Crystal, Space group, System, Method, Remark, Result
Ba2MgSnAs (barium magnesium tin arsenide), "R3, rhombohedral", -, ML-r2SCAN+rVV10 and r2SCAN, -, effective mass of the hole polaron 1.3 m_e
BaCoS(ScS3), Pnma, -, ML-r2SCAN+U and HSE06, -, highest longitudinal-optic (LO) polar mode frequency 406 cm^-1
Sr3V3Cu2F25 (strontium vanadium copper fluoride), "Cc, monoclinic", at a temperature of 300 K, ML-r2SCAN, -, median phonon group velocity (heat-carrying modes) 1.8 km s⁻¹
Lu5Y3S12 (lutetium yttrium sulfide), "I212121, orthorhombic", -, ML-r2SCAN, -, "maximum effective transverse piezoelectric coefficient e31,f 0.07 C/m2"
LiMgSb (lithium magnesium antimonide), "Pnnm, orthorhombic", "Sb-site vacancy (VSb), Δμ at the growth limit of lowest defect ΔHf", ML-r2SCAN with HSE06 band edges, further charges may be stable, energy of formation for net charge 0 with the electron chemical potential at the VBM 2.0 eV
Sr2Si, Fm-3m, -, ML-r2SCAN+SOC, -, spin-splitting coefficient αCB 0.000 eV Å
Sc2S3, Fddd, at 300 K, ML-r2SCAN+rVV10, -, heat-carrier mean free path (median) 56 nm
C18H36Cl4As8O6Pt, "P-1, triclinic", -, ML-r2SCAN+SOC, -, CB spin splitting 0 meV